Estimated by a model fitted to DFT

Q: What does ML-predicted r²SCAN+rVV10 give for P4/mcc NbTe4(110) on R-3c GaF3(10-14) (remark: this method failed a lab check: work of separation)?
A: The work per unit area to separate the interface into two free surfaces is 0.54 J m⁻².

Q: What does ML-predicted r²SCAN+rVV10 give for cubic Cu3Au(111) on a tetragonal CoPt(001) substrate?
A: The work per unit area to separate the interface into two free surfaces is 3.36 J m⁻².

Q: What does ML-predicted r²SCAN+rVV10 give for Sc(0001) on ZrO2-ended BaZrO3(001) (cubic perovskite structure) (remark: this method failed a lab check: a work of adhesion's change between two substrates)?
A: The reversible work per unit area to separate the interface into two free surfaces is 1.83 J m⁻².

Task: estimate the ML-predicted r²SCAN+rVV10 result for titanium aluminide (101)/strontium molybdate(IV) (110) (remark: this method has passed no lab check, and failed one on pairs that react).
Answer: reversible work per unit area to separate the interface into two free surfaces 2.78 J m⁻²

Q: What does ML-predicted r²SCAN+rVV10 give for rhombohedral cadmium chloride (0001) on a tetragonal tellurium dioxide (110) substrate?
A: The work per unit area to separate the interface into two free surfaces is 0.2 J m⁻².

Q: What does ML-predicted r²SCAN+rVV10 give for P63/mmc RhTe(10-10) on Pm-3n V3Sb(110)?
A: The work per unit area to separate the interface into two free surfaces is 3.87 J m⁻².

Q: What does ML-predicted r²SCAN+rVV10 give for P63/mmc Ti(0001) on Fd-3m LaRu2(111)?
A: The work per unit area to separate the interface into two free surfaces is 3.27 J m⁻².

Q: What does ML-predicted r²SCAN+rVV10 give for hexagonal AuSn(10-10) on a tetragonal dizirconium silicide (101) substrate?
A: The work per unit area to separate the interface into two free surfaces is 2.66 J m⁻².

Task: estimate the ML-predicted r²SCAN+rVV10 result for orthorhombic dinickel silicide (101) on a cubic germanium telluride (111) substrate (remark: this method failed a lab check: work of separation).
Answer: work per unit area to separate the interface into two free surfaces 1.64 J m⁻²

Q: What does ML-predicted r²SCAN+rVV10 give for hexagonal ThIr5(10-10) on an orthorhombic LaAsTe(001) substrate (remark: this method failed a lab check: work of separation)?
A: The work per unit area to separate the interface into two free surfaces is 2 J m⁻².

Task: estimate the ML-predicted r²SCAN+rVV10 result for Pmmn Ag3Sn(001) on I4/mcm CuAl2(101).
Answer: work per unit area to separate the interface into two free surfaces 1.79 J m⁻²

Task: estimate the ML-predicted r²SCAN+rVV10 result for rhombohedral strontium nitride bromide (0001) on a rhombohedral RbLuS2(0001) substrate.
Answer: work per unit area to separate the interface into two free surfaces 0.26 J m⁻²